compound; space group; theory; centroid of the phonon DOS [cm⁻¹]
MgCu6O8; Fm-3m, no. 225; ML-r2SCAN meta-GGA; 357
Mn3Cd2O8; C2/m, no. 12; ML-r2SCAN+U; 386
MnGe4O6; P42/mnm; ML-r2SCAN meta-GGA; 315
Sr2CoWO6 (strontium cobalt tungstate); P21/c, no. 14; ML-r2SCAN+U; 315
ZrCuO3; Pnma; ML-r2SCAN meta-GGA; 343
CaZnTeSe; R3m; ML-r2SCAN+rVV10; 135
VMn2Br6; I4122, no. 98; ML-r2SCAN+U+rVV10; 128
BiYSr2O6; C2/m, no. 12; ML-r2SCAN meta-GGA; 283